A fitted model's guesses for known or invented materials (not first-principles results)

[ML-r2SCAN] Cr1 S4 Ti2 (C2/m): predicted band gap = 0.00 eV
[ML-r2SCAN+rVV10 with HSE06 band edges] BaTe2(112) covered by Ag(100), coincidence cell 2 (remark: this method failed a lab check): electron barrier = 0.65 eV
[ML-r2SCAN+rVV10 with HSE06 band edges] I4/mcm CuAl2(101) on P63/mmc WSe2(0001) (remark: this method failed a lab check): electron barrier = 0.58 eV
[ML-HSE06 with spin–orbit coupling] junction between Ge and In0.1875Ga0.8125As0.0625P0.9375, coherently strained to (001)-oriented In0.1875Ga0.8125P (remark: this method failed a lab check): hole barrier from the first layer into the second = 1.11 eV
[ML-r2SCAN+rVV10] Al2 Cu1 Hg2 I13 Rb4 (P4mm): predicted band gap = 1.32 eV
[ML-r2SCAN] Nb3Ni6Rh2 (P-1): plasma frequency = 2.56 eV
[ML-r2SCAN+rVV10] NbGa3(001) on Au(100), coincidence cell 3 (remark: this method failed a lab check): work of separation = 2.84 J/m²
[ML-r2SCAN] amorphous SiO2/HfO2 with an oxide layer of Sc, at 10.9×10¹⁴ cations/cm² (remark: a learned potential made the glass; this method failed a lab check; the HfO2 is largely crystalline): threshold shift = -0.118 V